Machine-learning estimates, not calculations

1. Cu₂GeTe₃ (121) on top of YSi (111): ML-estimated r2SCAN+rVV10 work of separation (WoS) 1.45 J m-2
2. Cmcm LaRh(010) on P4/nmm LaOBr(001): ML-estimated r2SCAN+rVV10 (remark: this method failed a lab check: work of separation) work of separation (WoS) 0.52 J m-2
3. WC (112̄0) on top of HfRu (100): ML-estimated r2SCAN+rVV10 work of separation (WoS) 4.67 J m-2
4. ScSi (111) on top of HfRu (100): ML-estimated r2SCAN+rVV10 work of separation (WoS) 4.29 J m-2
5. CuS (0001) on top of Ba₅Nb₄O₁₅ (0001): ML-estimated r2SCAN+rVV10 (remark: this method failed a lab check: work of separation) work of separation (WoS) 0.58 J m-2
6. HfTe₂ (0001) on top of ScNi₂ (110): ML-estimated r2SCAN+rVV10 work of separation (WoS) 1.84 J m-2
7. ScPd₃ (100) on top of Cu₃Sn (001): ML-estimated r2SCAN+rVV10 work of separation (WoS) 2.97 J m-2
8. CoGe (001) on top of Ti₂AlC (0001): ML-estimated r2SCAN+rVV10 work of separation (WoS) 4.33 J m-2
9. Sr (0001) on top of In₂Ge₂O₇ (010): ML-estimated r2SCAN+rVV10 (remark: this method failed a lab check: work of separation) work of separation (WoS) 2.93 J m-2
10. Pmn21 Cu2MgSiS4(010) on R-3m Sb2Te3(0001): ML-estimated r2SCAN+rVV10 work of separation (WoS) 0.28 J m-2
11. Ru₂Si (001) on top of Sr₂TiO₄ (001): ML-estimated r2SCAN+rVV10 (remark: this method failed a lab check: work of separation) work of separation (WoS) 1.61 J m-2
12. P-6m2 MoP(0001) on P63/mmc BaNiO3(10-10): ML-estimated r2SCAN+rVV10 (remark: this method failed a lab check: work of separation) work of separation (WoS) 2.67 J m-2
13. Cmcm LaRh(001) on Ama2 Sr2SnS4(010): ML-estimated r2SCAN+rVV10 (remark: this method failed a lab check: work of separation) work of separation (WoS) 1.69 J m-2
14. ferroelectric orthorhombic ZrO₂ (100) on top of TcP₃ (100): ML-estimated r2SCAN+rVV10 work of separation (WoS) 1.13 J m-2
15. P6/mmm YCu5(10-10) on Pnma SrCO3(100): ML-estimated r2SCAN+rVV10 (remark: this method failed a lab check: work of separation) work of separation (WoS) 1.05 J m-2
16. Zr₅Te₄ (100) on top of ZrSi (010): ML-estimated r2SCAN+rVV10 work of separation (WoS) 1.06 J m-2
17. LaMg (100) on top of Ga₂AsP (001) [zincblende (100)]: ML-estimated r2SCAN+rVV10 (remark: this method failed a lab check: work of separation) work of separation (WoS) 2.53 J m-2
18. P213 PtAl(110) on P63/mmc Cr2AlC(0001): ML-estimated r2SCAN+rVV10 work of separation (WoS) 3.86 J m-2
19. Pt₃Ge (101) on top of LaOCl (001): ML-estimated r2SCAN+rVV10 (remark: this method failed a lab check: work of separation) work of separation (WoS) 0.48 J m-2
20. ZrGe₂ (001) on top of BeF₂ (101̄1): ML-estimated r2SCAN+rVV10 (remark: this method failed a lab check: work of separation) work of separation (WoS) 0.64 J m-2
21. ThRh₃ (110) on top of Hf₅Ge₃ (101̄0): ML-estimated r2SCAN+rVV10 work of separation (WoS) 5.46 J m-2
22. P63/mmc Hf(10-11) on Immm Na2PtO2(001): ML-estimated r2SCAN+rVV10 (remark: this method failed a lab check: work of separation) work of separation (WoS) 2.02 J m-2
23. Au (110) on top of NbB (001): ML-estimated r2SCAN+rVV10 work of separation (WoS) 3.21 J m-2
24. Nb₂Se₃ (101̄) on top of fcc Co (110): ML-estimated r2SCAN+rVV10 work of separation (WoS) 1.75 J m-2
25. Cmmm Ta5B6(010) on I41md NbP(101): ML-estimated r2SCAN+rVV10 work of separation (WoS) 3.92 J m-2
26. Ce (111) coating on Pd₂Si (101̄1): ML-estimated r2SCAN+rVV10 (remark: this method has passed no lab check, and failed one on pairs that react) interfacial cleavage energy 3.05 J m-2
27. Cmce Ga(111) on Pm-3m BaZrO3(110): ML-estimated r2SCAN+rVV10 (remark: this method failed a lab check: work of separation) work of separation (WoS) 1.26 J m-2
28. RuSe₂ (100) on top of InP (110): ML-estimated r2SCAN+rVV10 work of separation (WoS) 1.07 J m-2
29. ThTe (110) on top of Pt₂Si (100): ML-estimated r2SCAN+rVV10 work of separation (WoS) 2.45 J m-2
30. Ce (001) coating on rutile-structured TiO₂ (100): ML-estimated r2SCAN+rVV10 (remark: this method failed a lab check: a work of adhesion's change between two substrates) interfacial cleavage energy 2.08 J m-2
31. Fm-3m Au(110) on P-3m1 ZrSe2(0001): ML-estimated r2SCAN+rVV10 (remark: this method failed a lab check: work of separation) work of separation (WoS) 0.81 J m-2
32. MoC (101̄0) on top of Pd (111): ML-estimated r2SCAN+rVV10 work of separation (WoS) 4.56 J m-2